These calculated values have been blurred a little, so none is exact

{"compound": "BAs", "space_group": "F-43m, No. 216", "system": "migration of the vanadium interstitial, zinc-blende, neutral charge state, unpaired electrons: 1", "method": "approximate hybrid DFT (HSE06)", "remark": "If the spin changes on the way, to 3 unpaired electrons, the barrier in r2SCAN could be as low as 2.75 eV; If the spin changes on the way, to 3 unpaired electrons, the barrier in HSE06 could be as low as 2.60 eV", "3D migration barrier [eV]": 2.96}
{"compound": "Si", "space_group": "Fd-3m, No. 227", "system": "migration of the titanium interstitial, diamond-cubic, neutral charge state, unpaired electrons: 2", "method": "approximate DFT (r2SCAN)", "3D migration barrier [eV]": 1.97}
{"compound": "MoS₂", "space_group": "P6₃/mmc, No. 194", "system": "migration of the potassium interstitial, bulk 2H, 1+ charge state", "method": "approximate DFT (r2SCAN)", "remark": "r2SCAN's barrier changed by -0.35 eV from the smaller supercell to the larger, so it may not be converged in the cell's size", "migration energy in the (0 0 1) plane [eV]": 1.42}
{"compound": "MgO", "space_group": "Fm-3m, No. 225", "system": "migration of the helium interstitial, rock-salt, neutral charge state", "method": "approximate DFT (r2SCAN)", "3D migration barrier [eV]": 0.96}
{"compound": "Al₂O₃", "space_group": "C2/m, No. 12", "system": "migration of the hydrogen interstitial, θ-phase, 1- charge state", "method": "approximate DFT (r2SCAN)", "migration barrier along [0 1 0] [eV]": 1.67}
{"compound": "BN", "space_group": "P6₃/mmc, No. 194", "system": "migration of the zirconium interstitial, hexagonal, 2+ charge state, unpaired electrons: 2", "method": "approximate DFT (r2SCAN)", "migration energy in the (0 0 1) plane [eV]": 0.71}